These calculated values have been blurred a little, so none is exact.

According to approximate HSE, the (1+/0) level relative to the valence band maximum for a silicon-for-aluminum substitution next to a zinc-for-aluminum substitution in sapphire (Al<sub>2</sub>O<sub>3</sub>) equals 0.46 eV.
The (2+/1+) level relative to the valence band maximum that approximate HSE assigns to S on C's site next to S on C's site in 4H-SiC (P63mc) is about 2.2 eV.
For a magnesium-for-silicon substitution next to the silicon vacancy in 4H-SiC (remark: Mg_Si–v_Si(-1) can rearrange into a lower defect; the host may rearrange around Mg_Si–v_Si(-1); Mg_Si–v_Si(-2) can rearrange into a lower defect; Mg_Si–v_Si can rearrange into a lower defect), the (1-/2-) level's depth below the conduction band minimum at the approximate HSE level of theory is about 0.8 eV.
Applied to the Si<sub>0.5</sub>Ge<sub>0.5</sub>/Si(001) interface (remark: the alloy is an ordered stand-in), approximate r²SCAN gives the conduction band offset ΔE<sub>c</sub> (positive if lower in Si) as about 0.17 eV.
This section concerns B for Si in plane 3 (site 3, with 4 Si as neighbours) at a contact of amorphous Zr0.50Si0.50 on Si, sample 1, whose segregation energy ΔE<sub>seg</sub> vs. bulk in approximate r2SCAN (VASP, relaxed, force limit: 0.01) is about -0.20 eV.
For Sc in place of Al or Ga at the interface of AlAs on GaAs(001) (1.56×10¹⁴ per cm²), approximate r²SCAN gives the dopant energy on the Al sublattice deep inside AlAs, relative to the primary interface site as about 0.00 eV.
Checked the approximate HSE complex binding energy (positive means attraction) for (Nb<sub>Hf</sub>–Sr<sub>Hf</sub>)<sup>••</sup> formed from Nb<sub>Hf</sub><sup>•</sup> + Sr<sub>Hf</sub><sup>•</sup> for a niobium-for-hafnium substitution next to a strontium-for-hafnium substitution in m-HfO<sub>2</sub> (remark: the host may rearrange around Nb_Hf–Sr_Hf(+2); a lower state of Nb_Hf–Sr_Hf(+2) may be missing; the host may rearrange around Sr_Hf(+1)) and got -0.56 eV.
Q: What is the approximate HSE (1+/0) level relative to the valence band maximum for a beryllium-for-silicon substitution next to a gallium-for-silicon substitution in 4H-SiC (remark: Be_Si–Ga_Si(+1) may not be converged; at or just beyond a band edge in HSE06)? A: -0.1 eV.
The interfacial work of separation obtained with approximate r2SCAN+rVV10 for orthorhombic K<sub>2</sub>PtS<sub>2</sub>(011) with a spinel cobalt(II,III) oxide (100) overlayer is 1.10 J/m^2.
Evaluating the shift in the Schottky barrier for electrons for silicon contacted by amorphous Ti<sub>0.50</sub>Si<sub>0.50</sub> (sample 14) with Sn in place of Si at site 1 of plane 3 (4 neighboring Si atoms) (remark: the film changed) with approximate HSE06 + SOC gives about -0.18 eV.
Within the approximate HSE approximation, the metastable (4+/3+) level relative to the valence band maximum for a sulfur-for-oxygen substitution next to a tungsten-for-hafnium substitution in monoclinic HfO<sub>2</sub> (remark: a level of S_O–W_Hf may be missing) takes the value about 1.6 eV.
The value we adopt for the approximate r²SCAN migration barrier within the (1 0 0) plane of Ge migration by the interstitial mechanism in ZrO2 (P21/c, monoclinic, charge 0) is 2.86 eV.
For an interstitial O atom at the GaAs-on-Ge(110) interface (at a coverage of 1.46 × 10¹⁴ atoms cm⁻²), we find the approximate r²SCAN interface segregation energy with respect to a bulk-like site in GaAs to be about -0.73 eV.
System: In in place of Ge or Si at the interface of Si0.5Ge0.5 on Si(111) (1.95×10¹⁴ per cm²) (remark: the alloy is an ordered stand-in); functional: approximate HSE; interface segregation energy with respect to a bulk-like site in Si<sub>0.5</sub>Ge<sub>0.5</sub>: about -0.07 eV.
This section concerns the chlorine–vacancy pair moving on the oxygen sublattice in β-Ga<sub>2</sub>O<sub>3</sub> (q=+3) (remark: The guest and the vacancy have formal charges of one sign, so they may repel, and be kept together only by the definition), whose migration barrier along [0 1 0] in approximate r²SCAN is about 1.95 eV.
According to approximate r2SCAN (VASP, relaxed, k points: 4), the segregation energy ΔE<sub>seg</sub> vs. bulk for Ga for Si in plane 3 (site 1, with 4 Si as neighbours) at a contact of amorphous Ti0.50Si0.50 on Si, sample 7 equals about -0.85 eV.
Going by approximate r2SCAN+rVV10 with HSE06 band edges, the conduction band offset ΔE<sub>c</sub> (positive if lower in Sr<sub>2</sub>TiO<sub>4</sub>) for the α-Bi<sub>2</sub>Ti<sub>4</sub>O<sub>11</sub>(100)/tetragonal strontium orthotitanate (001) heterojunction should be about -0.59 eV.
